Machine-learning estimates, not calculations

With estimated HSE06, we obtain for boron replacing hafnium paired with interstitial copper (B_Hf–Cu_i) in monoclinic hafnium oxide (P21/c, No. 14) (remark: shallow levels aren't counted) a charge-state transition level (0/+) referenced to the VBM of 2.81 eV.

Calculations on lithium replacing zirconium paired with nitrogen replacing oxygen (LiZr–NO) in monoclinic zirconia (P21/c, No. 14) with ML-HSE06 (remark: shallow levels aren't counted) yield a charge-state transition level (−/0) referenced to the VBM of 2.65 eV.

With ML-HSE06, we obtain for calcium replacing aluminum paired with silicon replacing nitrogen (CaAl–SiN) in wurtzite aluminum nitride (P63mc, No. 186) (remark: shallow levels aren't counted) a charge-state transition level (2−/−) referenced to the VBM of 3.47 eV.

With surrogate HSE06, we obtain for germanium replacing gallium paired with interstitial nickel (Ge_Ga–Ni_i) in wurtzite gallium nitride (remark: shallow levels aren't counted) a charge-state transition level (2+/3+) referenced to the VBM of 0.22 eV.

Calculations on B on Zr's site next to a vacancy of Zr in HfZrO4 (Pc) (an ordered alloy) with surrogate HSE06 (remark: shallow levels aren't counted) yield a charge-state transition level (−/0) referenced to the VBM of 1.29 eV.

Calculations on carbon replacing oxygen paired with yttrium replacing silicon (CO–YSi) in α-quartz silica (P3221, No. 154) with ML-predicted HSE06 (remark: shallow levels aren't counted) yield a charge-state transition level (0/+) referenced to the VBM of 3.93 eV.